# Output of a DFT surrogate for known or invented materials (not calculations)

CdZnTeS [R3m, rhombohedral] (300 K) was studied in ML-r2SCAN meta-GGA, where its lattice thermal conductivity κ_pure of isotopically pure material equals 8 W/(m K).
Within ML-r²SCAN+rVV10, the W(110) (Im-3m)/cubic YPd3(111) interface (remark: this method failed a lab check) is found to have a work of separation (WoS) of 4.1 J m⁻².
Within ML-r2SCAN meta-GGA, a Ba3Ca electrode on amorphous ZrO2 (remark: a learned potential made the glass) is found to have a work of separation with slabs frozen at the interface geometry of 3.0 J m⁻².
AlCrS3 [P3m1] was studied in ML-r²SCAN+rVV10, where its predicted E_gap equals 1.5 eV.